ML estimates for real and hypothetical materials (not simulated directly):

Calculations on ZnAu(1110) (space group Imma) with an ML model of the study of adsorption in HSE06+D4 (starting from r2SCAN's structures) yield an adsorption energy ΔE_H calculated with HSE06+D4 of 0.06 eV.
Calculations on Nb vacancy hopping in Nb₃Si(PO₄)₆ (space group R3) (ion charge: 2, path: the easiest) with ML-HSE06 on a learned potential's paths yield a diffusion barrier of 2.45 eV.
With ML-r²SCAN, we obtain for V₆CaCr (space group Cmmm) a ΔEf of 0.16 eV atom⁻¹.
With ML-r²SCAN, we obtain for ZrTiNb(112̄1) (space group P3m1) a WF of 3.74 eV.
With ML-r2SCAN+rVV10, we obtain for a-Si–B–N (69 at.% Si, 12 at.% B and 19 at.% N, ρ = 2.943 g/cm³) (remark: a learned potential made the glass) a formation energy per atom of -0.04 eV atom⁻¹.
With ML-r2SCAN+rVV10 with HSE06 band edges, we obtain for single-layer WSSe (Se side down) in contact with Tl(101̄0) (remark: this method failed a lab check) a φBn of 0.59 eV.
With ML-r²SCAN, we obtain for a single Sc ↔ Pt site swap in Pt₃Sc(GaO₃)₃ (space group R3̄) (charge: 0) an E_f (close antisite pair) of 1.65 eV.
With ML-r²SCAN, we obtain for Fe₃Ru₃Pd₂(010) (space group Pmm2) a H adsorption energy (r2SCAN) of -0.47 eV.
With ML-r²SCAN, we obtain for AcScIn₂O₆(100) (space group P2₁3) (from the bulk band edges) an ionization potential (IP) of 5.66 eV.
With ML-HSE06, we obtain for K₂SrNb₅WCl₁₈ (space group P1) a ΔEf of -1.65 eV atom⁻¹.
Calculations on NbV₂Pt₉ (space group P4/mmm) with ML-r²SCAN yield a plasma frequency ωp of 3.11 eV.
With ML-r2SCAN+rVV10, we obtain for GaBi₃Te₃Se₃ (space group P31m) a me* of 0.221 m_e.